Estimated by a model fitted to DFT

Compound	Method	Remark	Ideal work of separation [J m⁻²]
cubic FeNi3 (100)/monoclinic ZnAs2 (100)	estimated r²SCAN+rVV10	this method failed a lab check: work of separation	2.3
I4/mcm CoSn2(100) on P63mc GaN(0001)B	estimated r²SCAN+rVV10	this method failed a lab check: work of separation	2.7
ZrSi2-type HfGe2 (001)/trigonal ThCu2P2 (10-11)	estimated r²SCAN+rVV10	this method failed a lab check: work of separation	1.6
I4/mmm VNi3(101) on Im-3m Ta(110)	estimated r²SCAN+rVV10	-	5.2